{"compound": "Ag₃PdPt₂", "space_group": "P4/mmm", "method": "ML-DFT (r2SCAN)", "interband ε2 (0.75 eV)": 31}
{"compound": "BaNi2Si", "space_group": "Pmmn", "method": "ML-DFT (r2SCAN)", "elastic constant (C11) [GPa]": 170}
{"compound": "GdRh₂Ga₂", "space_group": "I4/mmm", "method": "ML-DFT (r2SCAN)", "lowest plasmon [eV]": 14}
{"compound": "La2AgAu3Cu4", "space_group": "P-4m2", "method": "ML-DFT (r2SCAN)", "formation energy with spin-orbit coupling [eV/atom]": -0.4}